Machine-learning estimates, not calculations

surrogate r²SCAN+rVV10 gives trigonal ZrS$_{2}$ (0001) deposited on trigonal BaMg$_{2}$Bi$_{2}$ (0001) a work of separation of 0.5 J/m².

surrogate r²SCAN+rVV10 gives R-3m AgInO2(01-12) on Fm-3m K2PtCl6(100) a work of separation of 0.36 J/m².